Estimates for ideal, clean interfaces

{"formula": "MgTiO3(0001) (ilmenite type) with a Na(110) overlayer", "xc": "surrogate r²SCAN+rVV10", "remark": "this method failed a lab check: a work of adhesion's change between two substrates", "ideal work of separation [J/m2]": 1.02}
{"formula": "Pnnm OsP2(010) on P21/c SrBiO3(011)", "xc": "surrogate r²SCAN+rVV10", "ideal work of separation [J/m2]": 1.52}